## tetragonal Zn5CuZr (P4/mmm, No. 123), (001)-oriented surface
ML-r²SCAN results
surface energy σ: 1.38 J m-2